# Values estimated by a neural network for real and hypothetical materials (not simulated directly)

Sr3Zr2NbRh6 (space group C2/m) was studied in ML-r2SCAN, where its Re(ε) at 633 nm equals 1.
Pd7Zn2Al3 (space group No. 115) was studied in ML-r2SCAN, where its spectral reflectance R(λ) at 550 nm equals 58 %.
Within ML-r2SCAN, NdRu4Ag (space group No. 216) is found to have an Im ε_inter at ħω = 1.25 eV of 56.
Sc5SnSi2 (space group No. 140) was studied in ML-r2SCAN, where its N(E_F) equals 0.8 per eV per atom.
Within ML-r²SCAN+rVV10, Rb3CePu3S8 (space group R-3m) is found to have a spin-orbit-corrected formation energy per atom of -2.0 eV per atom.
Within ML-r2SCAN, Ba2AuIn3 (space group No. 8) is found to have a mean acoustic wave velocity of 1.7 km s⁻¹.
Within ML-r²SCAN+rVV10, Ti3AlN(100) on a NbRuSb(110) substrate, lattice match 2 is found to have a minimum distance across the interface d_min of 2.4 angstrom.
K3YSb2Te6 (space group No. 12) was studied in ML-r²SCAN+rVV10 and r²SCAN, where its largest ω_LO among the polar modes equals 182 cm⁻¹.
Within ML-r²SCAN with HSE06 band edges, the interface between VRh3 and O-terminated diamond(110) (remark: this method failed a lab check) is found to have a hole Schottky barrier of 1.9 eV.
Within ML-r2SCAN, Ca10CuSi16Ni2Au2 (space group No. 187) is found to have an ω_p,max of 3.3 eV.
zinc metatitanate (space group No. 148) was studied in ML-r²SCAN+U, where its vibrational free energy at 1000 K equals -205 meV/atom.
the tungsten carbide-type tantalum nitride (10−10)/molybdenum(110) interface was studied in ML-r²SCAN+rVV10 (remark: this method failed a lab check), where its Young contact angle θ_Y equals 84 °.
Within ML-r2SCAN, TiNiCuZn (space group No. 221) is found to have a Re(ε) at 633 nm of 3.
Within ML-r²SCAN+rVV10, Rb3TlAsS3 (space group No. 225) is found to have an E_coh (SOC) of 2.9 eV per atom.
ZrTaCrCoB2 (space group No. 123) was studied in ML-r2SCAN, where its Poisson's ratio (μ) equals 0.22.
Within ML-r2SCAN, ReHf4 (space group I4/m) is found to have a tensile modulus of 165 GPa.